Surrogate-model predictions

Fm-3m Xe(110) on R-3m KLuS2(10-14); ML-r²SCAN+rVV10; work of separation 0.2 J/m²
R3̄m PtCoO₂(011̄2) on top of Imma Zn₂SnO₄(100) [spinel (110)]; ML-r²SCAN+rVV10 (remark: this method failed a lab check: work of separation); work of separation 1.5 J/m²
P3̄m1 Sm₂O₂S(0001) on top of Pm3̄m CsHgF₃(100); ML-r²SCAN+rVV10; work of separation 1.6 J/m²
Cmcm Pd3Te2(010) on Pa-3 FeS2(100); ML-r²SCAN+rVV10 (remark: this method failed a lab check: work of separation); work of separation 1.4 J/m²
Im3̄m V(110) on top of I4/mmm Gd₂BiO₂(001); ML-r²SCAN+rVV10; work of separation 3 J/m²
P6₃/mmc Sr(101̄0) on top of I4/mcm KInTe₂(100); ML-r²SCAN+rVV10 (remark: this method failed a lab check: work of separation); work of separation 1.5 J/m²
P4/mmm FePt(001) on top of I4̄ Cu₂ZnGeTe₄(001); ML-r²SCAN+rVV10 (remark: this method failed a lab check: work of separation); work of separation 2.8 J/m²
P4/mmm FePt(001) on I41/a SrMoO4(001); ML-r²SCAN+rVV10 (remark: this method failed a lab check: work of separation); work of separation 1.5 J/m²
Pm-3m MgPd(111) on P63/mcm Zr5Si3(0001); ML-r²SCAN+rVV10; work of separation 3.7 J/m²
Au(111) in contact with ZrO2-ended BaZrO₃(001); ML-r²SCAN+rVV10 (remark: this method failed a lab check: a work of adhesion's change between two substrates); work of separation 0.9 J/m²
Pm3̄m Ca₃SnO(110) on top of F4̄3m ZnS(110); ML-r²SCAN+rVV10; work of separation 0.9 J/m²
P6₃/mmc V₂AlC(0001) on top of C2/c Ba₂ZnO₃(010); ML-r²SCAN+rVV10 (remark: this method failed a lab check: work of separation); work of separation 1.2 J/m²